Machine-learning estimates, not calculations

Al(001) on top of zircon-type HfSiO4(100) / ML-r²SCAN+rVV10 (remark: this method failed a lab check: a work of adhesion's change between two substrates) / interfacial cleavage energy: 0.8 J/m^2
tetragonal Ti5Si4(100)/cubic Fe(111) interface / ML-r²SCAN+rVV10 / work of separation (WoS): 4.8 J/m^2
Li(110) on top of B-ended CuAl2-type W2B(001) / ML-r²SCAN+rVV10 (remark: this method has passed no lab check, and failed one on pairs that react) / interfacial cleavage energy: 2.5 J/m^2
orthorhombic ZrGe2(010)/tetragonal Y2BiO2(001) interface / ML-r²SCAN+rVV10 / work of separation (WoS): 3.4 J/m^2
cubic TbZn(110)/orthorhombic ScAlN2(100) [wurtzite (11-20)] interface / ML-r²SCAN+rVV10 (remark: this method failed a lab check: work of separation) / work of separation (WoS): 1.9 J/m^2
tetragonal MoB(001)/cubic BaF2(111) interface / ML-r²SCAN+rVV10 (remark: this method failed a lab check: work of separation) / work of separation (WoS): 0.7 J/m^2
monoclinic HfSe3(001)/orthorhombic TlF(100) interface / ML-r²SCAN+rVV10 / work of separation (WoS): 0.3 J/m^2
hexagonal NbGe2(10-10)/rhombohedral RbLuSe2(10-11) interface / ML-r²SCAN+rVV10 (remark: this method failed a lab check: work of separation) / work of separation (WoS): 0.9 J/m^2
I41md TaP(001) on I41/a ZrGeO4(001) / ML-r²SCAN+rVV10 (remark: this method failed a lab check: work of separation) / work of separation (WoS): 3.3 J/m^2
TaN(11-20) (P-6m2)/tetragonal TiAlN2(001) [rock salt (100)] interface / ML-r²SCAN+rVV10 / work of separation (WoS): 3.7 J/m^2
tetragonal TaMoN(001)/cubic PbTiO3(100) interface / ML-r²SCAN+rVV10 (remark: this method failed a lab check: work of separation) / work of separation (WoS): 1.9 J/m^2
hexagonal TaB2(10-11)/trigonal TiS2(0001) interface / ML-r²SCAN+rVV10 (remark: this method failed a lab check: work of separation) / work of separation (WoS): 0.9 J/m^2
tetragonal Sr3Ti2O7(001)/cubic LiBr(100) interface / ML-r²SCAN+rVV10 / work of separation (WoS): 0.8 J/m^2
trigonal Ti2O(01-11)/cubic Co2MnSi(110) interface / ML-r²SCAN+rVV10 / work of separation (WoS): 3.7 J/m^2
tetragonal Nb3Si2(100)/rhombohedral NiS(11-20) interface / ML-r²SCAN+rVV10 / work of separation (WoS): 3.1 J/m^2
Pm-3m ScPt3(111) on P6/mmm ThNi2(0001) / ML-r²SCAN+rVV10 / work of separation (WoS): 3.9 J/m^2